ML-HSE06 + SOC predicts that the interface of Ga₀.₅In₀.₅As with Ga₀.₄₃₇₅In₀.₅₆₂₅P, pseudomorphic on GaAs(001) (remark: this method failed a lab check) has a conduction-band edge of the second layer above that of the first layer of 0.47 eV.

ML-DFT-r2SCAN predicts that amorphous HfO₂ with a MoSc overlayer, interfacial oxygen 4.5 nm⁻² (remark: a learned potential made the glass; this method failed a lab check) has an effective work function of 3.42 eV.